Approximate values from a learned model.

Cd2 O4 Ti1 (space group P4_122, tetragonal), neutral Vac_O center, O-rich by ML-DFT (r2SCAN) -> formation energy 3.74 eV
VIr3/AlGaN2(10-10) Schottky contact by ML-r2SCAN with HSE06 band edges (remark: this method failed a lab check) -> Schottky barrier to the conduction band 2.05 eV
CsCuRhCl6 (space group Imma) by ML-hybrid DFT (HSE06) -> predicted bandgap 1.72 eV
La6 O30 W7 (space group R-3, rhombohedral) by ML-DFT (r2SCAN) -> static dielectric constant ε0 25.9
crystalline HfTiC2 on amorphous ZrO2 by ML-DFT (r2SCAN) (remark: a learned potential made the glass; this method failed a lab check) -> effective workfunction Φ_eff 4.59 eV
LaCo2 (space group Fd-3m) by ML-DFT (r2SCAN) -> electron-phonon resistivity at 300 K 51 μΩ cm
β-Al0.25In0.5Ga1.25O3/β-Al0.75In0.5Ga0.75O3 heterostructure, (−201) orientation, at the in-plane lattice constant of β-AlIn0.25Ga0.75O3 by an ML model of a dielectric-dependent hybrid+SOC (remark: this method failed a lab check) -> VBO (β-Al0.25In0.5Ga1.25O3 − β-Al0.75In0.5Ga0.75O3) 0.08 eV
Ba2CdAsP (space group Cmc21) by ML-r2SCAN+rVV10 -> ΔHf -1.13 eV/atom
LuCo2ScO6 (space group P31m) by ML-hybrid DFT (HSE06) -> predicted bandgap 3.56 eV
NaCl(100) (Fm-3m)/Y2GeO5(20-1) (C2/c) interface by ML-r2SCAN+rVV10 with HSE06 band edges -> VBO (NaCl − Y2GeO5) -0.56 eV
LiYNpS4 (space group Imma) by ML-DFT (r2SCAN) -> elastic shear modulus 22.0 GPa
Sr0.5Pb0.5Zr0.5Sn0.5O3/BaZrxTi1−xO3 (x = 0.25) heterostructure, (001) orientation, at the in-plane lattice constant of LaAl0.25Y0.75O3 by an ML model of a dielectric-dependent hybrid+SOC (remark: this method failed a lab check) -> VBO (Sr0.5Pb0.5Zr0.5Sn0.5O3 − BaZr0.25Ti0.75O3) 0.42 eV